BaIr2Ti3 [Cmcm] | ML-r2SCAN | ε2 at 0.75 eV excluding the intraband (Drude) term: 35.6
V2CrGa2 [C2/m] | ML-r2SCAN | reflectivity at 650 nm: 53.6 %
W3Ta [Fm-3m] | ML-r2SCAN | Debye characteristic temperature: 349 K
LaLu5Ag2Ge2S14 [I-4] | ML-HSE06 | optical anisotropy Δn: 0.014
Ta3VW4 [P4/mmm] | ML-r2SCAN | VLT (10 nm film): 23.2 %
Mn2W3Zn [Pmm2] | ML-r2SCAN | Im(ε) at 633 nm: 28.0
Ca3Al2SbS9 [P-1], neutral S-site vacancy (VS) | ML-r2SCAN+rVV10 | vacancy-induced change in total magnetic moment: -0.002 Bohr magnetons
Ta5Ga2C3 [R-3m] | ML-r2SCAN | ε2 at 1.25 eV excluding the intraband (Drude) term: 27.7
GdPaO4 [P4/mmm] | ML-r2SCAN | electron effective mass in the ab plane: 1.63 m₀
SrCuInP2 [C2/m], substitutional C on the P site (CP) | ML-HSE06 (remark: further charges may be stable) | (0/-1) charge transition level below the CBM: 0.94 eV
Cr3Ni4Al [P4/mmm] | ML-r2SCAN | ε2 at 1 eV excluding the intraband (Drude) term: 39.1
Al2AgSn8 [P4/mmm] | ML-r2SCAN | bulk modulus divided by modulus of rigidity: 6.89
TiNb2SbAs [P4/mmm] | ML-r2SCAN | Im(ε) at 633 nm: 22.4
Fr3CsK6Rb2Cl12 [Fmmm] | ML-r2SCAN | estimated Eg (direct): 5.23 eV
La2YInO6 [P2_1/c], 300 K | ML-r2SCAN | thermal-conductivity-weighted median phonon lifetime: 10.3 ps
Al0.1875Ga0.8125As/In0.4375Ga0.5625P, pseudomorphic on GaSb(001) | ML-HSE06+SOC | estimated bandgap of Al0.1875Ga0.8125As: 0.362 eV